Estimated by a model fitted to DFT

WO2(100) (tugarinovite structure)/Li(110) interface
functional: estimated r2SCAN+rVV10
remark: this method has passed no lab check, and failed one on pairs that react
W_sep: 1.88 J/m2

P-3m1 Ag2F(10-10)/Pm-3m BaZrO3(100) interface
functional: estimated r2SCAN+rVV10
remark: this method failed a lab check: work of separation
W_sep: 1.45 J/m2

Pm-3m NiAl(110)/P4/mmm NbIr(101) interface
functional: estimated r2SCAN+rVV10
W_sep: 3.84 J/m2

F-43m AlAs(110) on P4/nmm LaCuOSe(100)
functional: estimated r2SCAN+rVV10
W_sep: 0.76 J/m2

Pm-3m NdCd(110)/Pm-3m BaSnO3(100) interface
functional: estimated r2SCAN+rVV10
remark: this method failed a lab check: work of separation
W_sep: 2.44 J/m2

Fm-3m NdSe(100)/I41/amd CaCrO4(101) interface
functional: estimated r2SCAN+rVV10
remark: this method failed a lab check: work of separation
W_sep: 1.85 J/m2

R-3m PtCoO2(01-12)/P4/mmm MnIr(112) interface
functional: estimated r2SCAN+rVV10
W_sep: 2.79 J/m2

WSi2(110) (molybdenum disilicide structure)/Ru(0001) interface
functional: estimated r2SCAN+rVV10
remark: this method has passed no lab check, and failed one on pairs that react
W_sep: 4.98 J/m2

P212121 ZnO2H2(001)/F-43m LiZnN(110) interface
functional: estimated r2SCAN+rVV10
W_sep: 1.73 J/m2

Pnma HfSi(001)/P-3m1 BaMg2P2(0001) interface
functional: estimated r2SCAN+rVV10
remark: this method failed a lab check: work of separation
W_sep: 1.43 J/m2

P63/mmc Tc(0001)/F-43m AlAs(110) interface
functional: estimated r2SCAN+rVV10
remark: this method failed a lab check: work of separation
W_sep: 2.33 J/m2

P42/mnm IrO2(100)/Pnma SrTa2O6(100) interface
functional: estimated r2SCAN+rVV10
remark: this method failed a lab check: work of separation
W_sep: 1.93 J/m2

Pm-3m NdZn(100) on Pcca BiGaO3(100)
functional: estimated r2SCAN+rVV10
remark: this method failed a lab check: work of separation
W_sep: 3.11 J/m2

P4/mmm TiAl(001)/P-4m2 AlInP2(001) [zincblende (100)] interface
functional: estimated r2SCAN+rVV10
remark: this method failed a lab check: work of separation
W_sep: 3.14 J/m2

Pm-3m SmRh(100)/I4/mmm Hf3Te2(001) interface
functional: estimated r2SCAN+rVV10
W_sep: 1.51 J/m2

Im-3m K(100)/R-3m RbLaS2(0001) interface
functional: estimated r2SCAN+rVV10
remark: this method failed a lab check: work of separation
W_sep: 0.47 J/m2